# Properties predicted by machine learning for materials that may not exist (not simulated directly)

ML-r2SCAN+rVV10 predicts that bilayer Cr3S4 (remark: this method failed a lab check) has a work of separation of 0.366 J/m². ML-r2SCAN+rVV10 gives bilayer TaTi2S3 (remark: this method failed a lab check) a work of separation of 0.471 J/m². ML-r2SCAN+rVV10 predicts that bilayer Li2TeO3 (remark: this method failed a lab check) has a work of separation of 0.274 J/m². ML-r2SCAN+rVV10 gives bilayer VSe2I2 (remark: this method failed a lab check) a work of separation of 0.230 J/m².